Estimates, from a fitted model

Columns: ML-estimated volume per atom V₀ [Å³/atom]; ML-estimated Debye temperature [kelvin]
Al1.72P0.26S2.7Se0.3, 22, 324
In2K3HBr10, 32, 129
PdH8C4N8Cl2O2, 11.4, 253
Sr6Ca7H26, 13.5, 439
K0.95Rb0.05LiH2WO5, 13.1, 276
Ce3Si4Ni29O10, 11.4, 399
SnMgAs, 24, 241
PdSnF6, 14.1, 273
Sc10Rb5H15BrO2, 15.7, 364
H6Ag0.06C4.94S2F6, 11.4, 225
PtCs2S2, 30, 166
InKAs2O7, 14.7, 348
MnNa2O3 (Immm), 10.9, 521
Mo2Ni2CCl4O4F2, 17.4, 254
Co2Te3As4, 20, 333
Nb6HF11, 13.1, 324